In place of calculations or measurements, all entries below give a machine-learned model's estimate of what the named method would yield. Some random noise has been added.

Note on SiGe, ordered as zinc blende (the real alloy is random) containing a single Sc atom replacing Si and Sn occupying one Ge site as nearest neighbours: defect binding energy (pair and separate parts all uncharged, positive means bound) with estimated HSE06 is 0.5 eV.
The entry for Au(111) in contact with PdSi(111) (MnP structure) across an interface containing Cr at 1.06 monolayer coverage (remark: not checked against measurements) records the estimated r2SCAN relaxed adhesion energy (work per area to split the interface, minimized over which surface keeps the impurity) as 2.7 J/m².
For a system consisting of the Cd_Ge substitutional defect and a single Zn interstitial side by side in SiGe, ordered as zinc blende (the real alloy is random), the estimated HSE06 neutral-pair binding energy is 1.7 eV.
The estimated HSE06 result for the incremental binding energy (separate cluster and interstitial minus the combined complex, all neutral) of interstitial H trapped by the B2V cluster in Si is about 2.88 eV.
Density functional theory with estimated HSE06 puts the pair dissociation energy (energy needed to split the neutral pair into isolated neutral defects) for a defect pair in orthorhombic Si2N2O with interstitial Cr next to Li occupying one Si site at 7.5 eV.
In this work, the interstitial detachment energy (cost of moving the added interstitial far from the cluster, all species neutral) for Si (Fd-3m) containing interstitial Nb attached to the Zn2V complex at the estimated HSE06 level is 2.34 eV.
Note that the estimated HSE06 pair binding energy for the In monovacancy adjacent to Hf occupying one Zn site in crystalline InGaZnO4, with Ga and Zn ordered in rows (remark: all defects neutral) is 3.9 eV.
Modelling a dopant-vacancy complex of composition P2TeV in germanium with estimated HSE06, one finds that the total complex binding energy (summed formation energies of the neutral constituents minus that of the neutral cluster) is about 5.7 eV.
The table lists the estimated HSE06 pair binding energy for the first-neighbour pair formed by one F atom in place of a host O atom and an interstitial Ti atom in zircon, ZrSiO4 (remark: all defects neutral) as about -0.5 eV.
Using estimated HSE06, we find that the vacancy-dopant cluster binding energy (amount by which the neutral cluster lies below all its isolated neutral parts) for the dopant-decorated vacancy SZn3V in Si is 7.45 eV.
Within the estimated r2SCAN approximation, the best-site segregation energy (interface minus semiconductor interior) for Mg on a host lattice site at an interface site in the ScGa (relaxed from COD 2310243)/SiGe(110) stack (remark: an idealized interface) takes the value about -1.7 eV.
